These calculated values have been blurred a little, so none is exact

{"compound": "polar orthorhombic HfO2", "system": "substitutional tantalum on the hafnium sublattice beside nitrogen replacing an oxygen atom", "method": "approximate HSE06", "remark": "the host may rearrange around N_O–Ta_Hf(+6); N_O–Ta_Hf(+6) may not be converged", "thermodynamic charge transition level (+6/+4) from the valence band [eV]": 1.05}
{"compound": "wurtzite GaN", "space_group": "P63mc", "system": "As on N's site next to C on N's site", "method": "approximate HSE06", "binding energy (positive if they attract) (As_N(0) + C_N(0) → As_N–C_N(0)) [eV]": 0.67}
{"compound": "hexagonal La2O3", "space_group": "P-3m1", "system": "Al on La's site next to Si on La's site", "method": "approximate HSE06", "reaction energy gain for Al_La(+1) + Si_La(+1) → Al_La–Si_La(+2) [eV]": -0.12}
{"compound": "wurtzite AlN", "space_group": "P63mc", "system": "O substituting for N as a nearest neighbour of Sc on the Al sublattice", "method": "approximate HSE06", "defect-pair binding energy for O_N(-1) + Sc_Al(0) → O_N–Sc_Al(-1) [eV]": 0.69}
{"compound": "Al2O3", "space_group": "R-3c", "system": "migration of interstitial magnesium, corundum, charge +2", "method": "approximate HSE06", "migration enthalpy (in all three dimensions) [eV]": 2.47}
{"compound": "monoclinic ZrO2", "space_group": "P21/c", "system": "Ga_Zr-Ge_Zr pair", "method": "approximate HSE06", "remark": "the host may rearrange around Ga_Zr–Ge_Zr(+1)", "association energy for Ga_Zr(0) + Ge_Zr(+1) → Ga_Zr–Ge_Zr(+1) [eV]": 0.56}
{"compound": "In2O3", "system": "vacancy-assisted Ti on In sites (with V_In) in charge state -2, bixbyite", "method": "approximate r2SCAN", "remark": "The lowest form's or the saddle's largest moves, in the smaller cell and then in HSE06, add up to over 0.8 Å, so HSE06's value is less sure", "rate-limiting migration barrier (in all three dimensions) [eV]": 2.62}
{"compound": "zinc-blende GaAs", "system": "nearest-neighbour configuration of substitutional O on the As site and the V_As defect", "method": "approximate HSE06", "remark": "the host may rearrange around O_As–v_As(0); O_As–v_As(-2) can rearrange into a lower defect; the host may rearrange around O_As–v_As(-2); O_As–v_As can rearrange into a lower defect", "0/-2 level relative to the VBM [eV]": 1.08}
{"compound": "4H-SiC", "system": "one Al atom in place of a host Si atom adjacent to Be occupying one Si site", "method": "approximate HSE06", "binding energy (positive if they attract) (Fermi level at mid-gap) [eV]": -1.1}
{"compound": "silicon", "system": "N occupying one Si site in the first coordination shell of N occupying one Si site", "method": "approximate HSE06", "equilibrium binding energy at the valence band's top [eV]": 2.07}
{"compound": "cubic BN", "system": "Be_B–V_B complex with charge -4", "method": "approximate HSE06", "remark": "The guest and the vacancy have formal charges of one sign, so they may repel, and be kept together only by the definition", "migration energy (in all three dimensions) [eV]": 3.29}
{"compound": "rock-salt MgO", "system": "Ga_Mg-Na_Mg pair", "method": "approximate HSE06", "0/-2 level relative to the VBM [eV]": 6.87}
{"compound": "α-quartz SiO2", "system": "Mg at a site normally held by Si paired with a single N atom replacing O at nearest-neighbour distance", "method": "approximate HSE06", "remark": "Mg_Si–N_O can rearrange into a lower defect", "position of the +1/0 level above the VBM [eV]": 2.71}
{"compound": "cubic Y2O3", "system": "complex of interstitial O and interstitial O", "method": "approximate HSE06", "transition level above valence band (0/-2) [eV]": 2.17}